Properties predicted by machine learning for known or invented materials (not simulated directly)

HfLa$_{2}$O$_{5}$ [P1, No. 1] by ML-r2SCAN meta-GGA -> non-SOC r2SCAN band gap 4.12 eV
Cs$_{2}$Ba$_{12}$Se$_{10}$S$_{7}$ [C2/m, No. 12] by ML-r2SCAN+rVV10 -> predicted V(∂E$_{g}$^dir/∂V) 0.93 eV
C16H14CdN6 [P21/c] by ML-r2SCAN+rVV10 shifted to the HSE06 gap -> predicted energy difference ΔE (absorption onset minus band gap) 0.063 eV
AgLiIn2Te4 [P21] by ML-GW (G0W0 from r2SCAN) -> predicted minimum direct band gap 1.84 eV
LaPt$_{3}$Al$_{3}$ [P2$_{1}$/m, No. 11] by ML-r2SCAN meta-GGA -> −ε$_{1}$/ε$_{2}$ at 633 nm 0.49
HfCuGeAs [P4/nmm, No. 129] by ML-r2SCAN meta-GGA -> interband ε$_{2}$ at 2 eV 18.7
Rb2KFe(CN)6 [P21/c] by ML-r2SCAN meta-GGA -> d ln M/d ln V 0.06
NaLi$_{2}$YP$_{2}$ [P$\bar{3}$m1, No. 164] by ML-r2SCAN meta-GGA -> effective mass of holes in the c direction 0.193 m₀